Rough figures, taken from calculations and perturbed at random.

With approximate HSE06, the complex binding energy for N_O^• + P_Si^• ⇌ (N_O-P_Si)^•• (> 0 is attractive) for the (N_O + P_Si) complex in zircon-type ZrSiO4 is 0.16 eV.
For Sn_Si at the a-Zr0.50Si0.50/Si contact (plane 4, site 1, 4 Si neighbours, sample 2), we find the approximate HSE06 + spin-orbit coupling electron Schottky barrier shift Δφ_Bn to be -0.12 eV.
[approximate r²SCAN] The E(-1/-2) - E_VBM for Si on Zr's site next to a vacancy of O in monoclinic ZrO2 (P21/c) is 4.14 eV.
The approximate r²SCAN functional places the metastable E(+2/+1) - E_VBM for the (N_O + Y_La) complex in hexagonal La2O3 (P-3m1, No. 164) (remark: the host may rearrange around N_O–Y_La(+2)) at about 0.9 eV.
Q: What is the approximate r2SCAN+rVV10 with HSE06 band edges E_c(WS2) - E_c(HgI2) for the WS2/HgI2 vdW heterojunction? A: about 0.11 eV.
The approximate HSE06 E_CBM - E(+2/0) for F on O's site next to N on O's site in HfZrO4 (Pc, an ordered alloy) is 3.65 eV.
Within approximate HSE06, the 3D migration barrier for interstitial zirconium diffusion in rock-salt MgO (2+ charge state, unpaired electrons: 2) (remark: In r2SCAN a form with the displaced host atom further from the guest, or the host further rearranged, lies up to 0.6 eV below the lowest compact form; If the spin changes on the way, to 0 unpaired electrons, the barrier in r2SCAN could be as low as 0.55 eV; If the spin changes on the way, to 0 unpaired electrons, the barrier in HSE06 could be as low as 0.45 eV) comes to about 1.32 eV.
In the case of Zn_Y in bixbyite Y2O3, the metastable E(-1/-2) - E_VBM from approximate r²SCAN is 5.23 eV.
The approximate r²SCAN number for the 3D migration barrier of the zinc–vacancy pair moving on the nickel sublattice in fluorite-type NiSi2 (remark: In r2SCAN the search met a form with two or more host atoms on other elements' sites, 3.2 eV under the path's top) is 3.46 eV.
The approximate r2SCAN+rVV10 number for the unrelaxed W_sep of single-layer MoSSe (S side down) supported on NiAl(110) is 0.89 J m⁻².
With approximate r2SCAN with HSE06 band edges, the Schottky barrier Φ_p for the ZrCr2–diamond(110) interface (remark: this method failed its lab check) is 1.37 eV.
For the complex binding energy for neutral defects (> 0 is attractive) for Ge on Ga's site next to Ge on Ga's site in wurtzite GaN (P63mc), the approximate HSE06 value is about -0.8 eV.
